These calculated values have been blurred a little, so none is exact.

The value we adopt for the approximate r2SCAN E(d = 4.08 Å) − E(nearest pair) for q = -1 (lowest found) of the F_O-Mg_Ti associate in rutile titanium dioxide (remark: sensitive to the host's soft mode) is about 0.2 eV.
The approximate HSE06 value of the binding energy E_b ((Y_La-Y_La)[1+] formed from Y_La[0] + Y_La[1+], positive = bound) for the Y_La-Y_La associate in hexagonal lanthanum oxide is 0.13 eV.
For a system consisting of a bilayer with ZrSe2 on top of WSe2, the approximate r2SCAN+rVV10 with HSE06 band edges barrier height for electrons going from WSe2 to ZrSe2 is about -1.59 eV.
With exchange and correlation described by approximate r2SCAN, the metastable E(2+/1+) - E_VBM for the Ga_Zr-N_O associate in monoclinic zirconia is about 1.9 eV.
Density functional theory with approximate r2SCAN puts the metastable E(4+/3+) - E_VBM for N on O's site next to Si on Ge's site in rutile GeO2 (P42/mnm) (remark: N_O–Si_Ge(+4) has rearranged away from the named sites) at about 0.14 eV.
If approximate r2SCAN is used for vacancy-mediated Al diffusion on the Ta sublattice in WC-type tantalum nitride (remark: 2 of the search's elastic bands or relaxations gave no result, which could hide a lower path), the resulting migration barrier in the (0 0 1) plane is 3.3 eV.
System: the Hf_Al-Mg_Al associate in rhombohedral perovskite lanthanum aluminate; functional: approximate HSE06; binding energy E_b (neutral pair from neutral constituents, positive = bound): about 4.79 eV.
Within the approximate HSE06 approximation, the metastable E_CBM - E(1+/0) for the F_O-Si_Y associate in bixbyite yttrium oxide takes the value about 2.16 eV.
Next is the Cd-for-Al or Cd-for-Ga substitution at the heterointerface of AlN on (0001)-oriented GaN (2.85×10¹⁴ per cm²), where approximate r2SCAN puts the energy difference (Ga site in the 3rd atomic plane of GaN minus main interface site) at 0.01 eV.
The entry for the C_O-Y_Hf associate in o-hafnium oxide (Pca2_1) (remark: the host may rearrange around C_O–Y_Hf(+3); the host may rearrange around C_O(+4)) records the approximate PBE0 binding energy E_b ((C_O-Y_Hf)[3+] formed from C_O[4+] + Y_Hf[1-], positive = bound) as about 0.28 eV.
With approximate HSE06, the E(0/1-) - E_VBM for the P_Se-Re_W associate in 2H-tungsten diselenide (P6_3/mmc) (remark: at or just beyond a band edge in HSE06) is about 1.09 eV.
The value we adopt for the approximate HSE06 impurity transfer energy from bulk In0.5Ga0.5As to bulk In0.5Al0.5As of Cd substituting for Al, Ga or In at the In0.5Al0.5As/In0.5Ga0.5As(001) interface (1.44×10¹⁴ per cm²) is about 0.1 eV.
For the C_O-N_O associate in bixbyite indium oxide (remark: the host may rearrange around C_O(+4)), the binding energy E_b ((C_O-N_O)[3+] formed from C_O[4+] + N_O[1-], positive = bound) at the approximate PBE0 level of theory is 3.58 eV.
Approximate r2SCAN | migration of the Ni interstitial in wurtzite aluminum nitride (+2 charge state, unpaired electrons: 2) | three-dimensional diffusion barrier (upper limit) | 2.1 eV
Modelling the C_P-Mg_In associate in cubic indium phosphide (F-43m) with approximate HSE06, one finds that the binding energy E_b (neutral pair from neutral constituents, positive = bound) is -0.07 eV.
In the approximate r2SCAN+rVV10 description of F-43m BP(110) on Pna21 CdP2(100), the work of separation is about 0.61 J m-2.
